Learned estimates of DFT results for possibly hypothetical materials (not calculations)

When TiNb<sub>2</sub>O<sub>4</sub> in P-1, no. 2 is calculated with ML-DFT (r2SCAN), the shear modulus is 93 GPa.

When MgHg7S8 in F-43m is calculated with ML-r²SCANh, the static permittivity is 17.5.

When a H<sub>i</sub> center in Be<sub>2</sub>Ge<sub>2</sub>AsP<sub>3</sub> in C2, no. 5 (in the growth regime where the defect forms most readily) is calculated with ML-r²SCAN with HSE06 band edges (remark: further charges may be stable), the formation energy with Fermi level in mid gap is 1.92 eV.

We ran ML-r²SCAN with HSE06 band edges on CoGa3 on AlN(10-10) (remark: this method failed a lab check) and found that its electron barrier is 2.67 eV.

We ran ML-DFT (r2SCAN) on the (001) Zr<sub>9</sub>Te<sub>2</sub> surface in Cmc2<sub>1</sub>, no. 36 and found that its adsorption energy of OH by r2SCAN is -2.69 eV.

When Ca<sub>5</sub>Mg<sub>3</sub>InPdPtAu in Pmmm, no. 47 is calculated with ML-DFT (r2SCAN), the plasma frequency is 4.17 eV.

When ZrZnInPd<sub>2</sub> in I4<sub>1</sub>/amd, no. 141 is calculated with ML-DFT (r2SCAN), the shear modulus is 41.8 GPa.

We ran ML-DFT (r2SCAN) on ScAu<sub>5</sub> in F-43m, no. 216 and found that its estimated band gap is 0.00 eV.

When a ScNi/H-terminated diamond(110) Schottky junction is calculated with ML-r²SCAN with HSE06 band edges (remark: this method failed a lab check), the electron barrier is 4.44 eV.

We ran ML-DFT (r2SCAN) on Sc<sub>6</sub>Co<sub>3</sub>GeTe<sub>4</sub>N<sub>2</sub> in Immm, no. 71 and found that its energy of formation is -1.14 eV per atom.

When Li<sub>2</sub>Ga<sub>2</sub>SiS<sub>6</sub> in Fdd2, no. 43 is calculated with ML-DFT (r2SCAN), the shear modulus is 19.2 GPa.

We ran ML-DFT (r2SCAN) on PbRhTe in P2<sub>1</sub>/c, no. 14 and found that its shear modulus is 45.3 GPa.

We ran ML-DFT (r2SCAN) on the (110) surface of Ir2Te6BeSi3 in F-43m and found that its surface energy is 0.56 J/m².

When amorphous La57Al29Si14 oxide is calculated with ML-DFT (r2SCAN) (remark: a learned potential made the glass), the formation energy is -3.44 eV/atom.

When a single Pd ↔ Te site swap in RbPd<sub>2</sub>Te<sub>2</sub> in I4/mmm, no. 139 (charge: 0) is calculated with ML-DFT (r2SCAN), the energy to exchange two nearby atoms is 2.14 eV.

When the (211) surface of Zn2PtO4 in Imma is calculated with ML-DFT (r2SCAN), the surface energy is 1.51 J/m².